Surrogate-model predictions (not calculations):

At the ML-r²SCAN level, Y2RhC4 (yttrium rhodium carbide) (space group Ibam) shows a plasma frequency ωp of 2.8 eV.
At the ML-r²SCAN level, La4MnGe4Pd5 (space group I4/mmm) shows a plasma frequency ωp of 2.7 eV.
According to ML-r²SCAN, SrCa4Ag5 intermetallic (space group P4/mmm) has a plasma frequency ωp of 5.5 eV.
At the ML-r²SCAN level, Zr8Rh3Ag (space group C2221) shows a plasma frequency ωp of 2.3 eV.